Estimates, from a fitted model

Table. ML-estimated static dielectric constant.
Bi0.45Y0.55VO4 23.2
LiGaC (P6_3/mmc, no. 194) 17.9
Ba0.4Cu1.6TbNbCe0.018O6.04 36.8
Ce3NdEuTm3O12 20.8
Sr3YTa3O12 28.5
Sr2MgZr2O7 26.5
CsAlGa2Te2Se3 8.9
Fm-3m Be0.04Mg0.96O 9.9
CdBr0.1Cl1.9 8.2
Fm-3m Ca0.02Ba0.98O 53
Rb3Bi2Cl9 12.4
Cd3(VO4)2 10.9
KNaCrH2O5 6.3
Co2SnS4 18.0
Nb2CO6 39.1
KEr3S3O10 9.0